Crystal & Functional & Remark & Φ$_{Bn}$ [eV] \\
\hline
zirconium nitride (100) contact to AlGaAs$_{2}$ (100) [zincblende (110)] & ML-r2SCAN+rVV10 with HSE06 band edges & this method failed a lab check & 1.15 \\
molybdenum monoboride (001) contact to scandium(III) sulfide (001) & ML-r2SCAN+rVV10 with HSE06 band edges & this method failed a lab check & 0.31 \\
Fm-3m PtSn2(111) on P-3m1 SrMg2As2(0001) & ML-r2SCAN+rVV10 with HSE06 band edges & this method failed a lab check & 1.05 \\
Hf$_{5}$Te$_{4}$ (100) contact to osmium diantimonide (110), lattice match 3 & ML-r2SCAN+rVV10 with HSE06 band edges & this method failed a lab check & 0.10 \\
tantalum disilicide (10$\bar{1}$0) contact to strontium stannate (001) & ML-r2SCAN+rVV10 with HSE06 band edges & this method failed a lab check & 0.00 \\
Hf$_{3}$AlN (010) contact to lanthanum nitride (100) & ML-r2SCAN+rVV10 with HSE06 band edges & this method failed a lab check & -0.52 \\
gold (111) contact to strontium metavanadate (001) & ML-r2SCAN+rVV10 with HSE06 band edges & this method failed a lab check & 0.86 \\
cobalt monogermanide (110) contact to rhombohedral alumina (01$\bar{1}$2), lattice match 2 & ML-r2SCAN+rVV10 with HSE06 band edges & this method failed a lab check & 3.99 \\
Cmcm CaAg(010) on P21/c BaO2H2(10-1) & ML-r2SCAN+rVV10 with HSE06 band edges & this method failed a lab check & 1.15 \\
Ba$_{2}$Nb$_{5}$O$_{9}$ (001) contact to silver gallium telluride (110) & ML-r2SCAN+rVV10 with HSE06 band edges & this method failed a lab check & 0.39 \\
chromium dioxide (110) contact to strontium stannate (010) & ML-r2SCAN+rVV10 with HSE06 band edges & this method failed a lab check & 2.01 \\
R-3m PdCoO2(01-12) on P-421m BaS3(100) & ML-r2SCAN+rVV10 with HSE06 band edges & this method failed a lab check & 1.26 \\
YMg (100) contact to potassium fluoride (100) & ML-r2SCAN+rVV10 with HSE06 band edges & this method failed a lab check & 0.61 \\
platinum diselenide (0001) contact to Sr$_{2}$GeSe$_{4}$ (100) & ML-r2SCAN+rVV10 with HSE06 band edges & this method failed a lab check & 1.88 \\
Fm-3m Al(110) on Fm-3m CaS(100) & ML-r2SCAN+rVV10 with HSE06 band edges & this method failed a lab check & 0.77 \\
titanium trialuminide (001) contact to zinc telluride (110) & ML-r2SCAN+rVV10 with HSE06 band edges & this method failed a lab check & 0.92 \\